# ML estimates for materials that may not exist (not first-principles results)

We ran ML-r2SCAN on orthorhombic Sn21Ga3Y3La10 (Cmmm) and found that its plasma frequency is 2.7 eV.

We ran ML-r2SCAN on trigonal Au5Zn2Y (P-3m1) and found that its plasma frequency is 5.7 eV.

When In0.75Ga0.25As0.1875P0.8125/In0.4375Ga0.5625As0.8125P0.1875, strained to InP (110) is calculated with ML-HSE06 + spin-orbit coupling (remark: this method failed a lab check), the hole barrier from the first layer into the second is -0.3 eV.

When a vacant magnesium site in cubic MgLi2Si (P-43m) is calculated with ML-r2SCAN with HSE06 band edges (remark: further charges may be stable), the transition level above valence band (0/-1) is 0.0 eV.

We ran ML-r2SCAN on Y4Rh2N (Fd-3m) and found that its formation energy is -1.0 eV per atom.

When the (001) surface of monoclinic BeAu5VSb3 (C2/m) is calculated with ML-r2SCAN+rVV10, the work function is 4.7 eV.

We ran ML-r2SCAN on InGeO (Imm2) and found that its resistivity at 300 K is 36 μΩ cm.

When trigonal Hf2N2S(0001) contacted by tetragonal molybdenum dioxide (100) is calculated with ML-r2SCAN+rVV10 with HSE06 band edges (remark: this method failed a lab check), the electron barrier is 0.9 eV.

We ran ML-r2SCAN on AlTa4S8 (R3m) and found that its bulk modulus is 93 GPa.

When trigonal BaSiPO4N (P3221) is calculated with ML-r2SCAN+rVV10 (remark: without LO-TO splitting), the highest zone-center phonon frequency is 1210 cm⁻¹.

We ran ML-r2SCAN+rVV10 with HSE06 band edges on hexagonal molybdenum diselenide (0001) contacted by cubic scandium trialuminide (110), fit 2 (remark: this method failed a lab check) and found that its electron barrier is 0.4 eV.

We ran ML-HSE06 on monoclinic Ba2MgWO6 (barium magnesium tungstate) (C2) and found that its electronic permittivity is 4.0.

When an oxygen self-interstitial in triclinic La2Mo2O9 (lanthanum dimolybdate) (P-1) is calculated with ML-HSE06 (remark: further charges may be stable), the transition level above valence band (+1/0) is 1.5 eV.

We ran ML-r2SCAN on the (011) surface of monoclinic Zn2PtBa6 (P21/c) and found that its work function is 2.4 eV.

When melt-quenched amorphous As0.24Sb0.07Te0.27Se0.42 is calculated with an ML model of a learned potential, the density is 4.9 g/cm³.

When a-Si0.7La0.3O1.85 deposited on ML tungsten diselenide is calculated with ML-r2SCAN with hybrid band edges (remark: a learned potential made the glass; this method failed a lab check), the electron barrier is 2.2 eV.